Predictions of a model fitted to DFT for real and hypothetical materials (not calculations)

* copper aluminum sulfide CuAl2S4 (space group Imma): ML-r2SCAN meta-GGA predicted Eg 0.00 eV
* europium scandium molybdenum oxide Eu2ScMoO6 (space group P21/c): ML-r2SCAN+U predicted Eg 0.00 eV
* intermetallic CaAuSnAl2 (space group Imm2): ML-r2SCAN meta-GGA predicted Eg 0.00 eV
* Ta4Ge (space group Pmn21): ML-r2SCAN meta-GGA predicted Eg 0.00 eV